Surrogate-model predictions.

When Ti3VAu8 (R3m) is calculated with ML-r2SCAN meta-GGA, the longitudinal wave speed c_L is 3.84 km s⁻¹.